{"compound": "Zn5Zr7", "space_group": "C2/m", "method": "ML-DFT-r2SCAN", "plasma energy ħω_p [eV]": 2.4}
{"compound": "GdB2/3C-SiC (001) interface", "method": "ML-DFT-r2SCAN", "γ_int [J/m2]": 1.9}
{"compound": "a-W24.1Ca8.9O38.9N28.2", "method": "ML-r2SCAN with HSE06's shift", "remark": "a learned potential made the glass; this method failed a lab check", "predicted Tauc-plot optical bandgap [eV]": 3.3}
{"compound": "IrSc2Sr3O9", "space_group": "P-3m1, #164", "system": "vanadium incorporated on the Ir sublattice", "method": "ML-r2SCAN with HSE06 band edges", "remark": "further charges may be stable", "E(0/−) - E_VBM [eV]": 0.9}
{"compound": "ScPd2Ga/Si (111) interface, with Ti segregation", "method": "ML-DFT-r2SCAN", "γ_int [J/m2]": 0.0}
{"compound": "Sr2Na", "space_group": "P4/nmm, #129", "system": "(101) surface plane", "method": "ML-r2SCAN+rVV10", "electron work function [eV]": 2.7}
{"compound": "AlZn2Ag9", "space_group": "P4/mmm, #123", "method": "ML-DFT-r2SCAN", "bulk modulus [GPa]": 106}
{"compound": "Ni3S2 (10-11) [R32] contact to Sr2GeSe4 (100) [Ama2], coincidence cell 2", "method": "ML-r2SCAN+rVV10 with HSE06 band edges", "remark": "this method failed a lab check", "Schottky barrier to the conduction band [eV]": 1.1}
{"compound": "OAuIn", "space_group": "P-62m, #189", "system": "(10-10) surface plane", "method": "ML-DFT-r2SCAN", "adsorption energy of CO calculated with the r²SCAN functional [eV]": -0.6}
{"compound": "Ga0.375In0.625As/In0.125Al0.25Ga0.625P interface, (001) orientation, at the in-plane lattice constant of AlAs0.875Sb0.125", "method": "ML-HSE06+SOC", "remark": "this method failed a lab check", "conduction band offset of In0.125Al0.25Ga0.625P with respect to In0.625Ga0.375As [eV]": 0.6}
{"compound": "Nb4Ti2CaN10", "space_group": "Cm, #8", "method": "ML-DFT-r2SCAN", "predicted bandgap [eV]": 1.1}
{"compound": "Cd8VAs15", "space_group": "P1, #1", "method": "ML-r2SCAN+rVV10", "enthalpy of formation [eV/atom]": -0.1}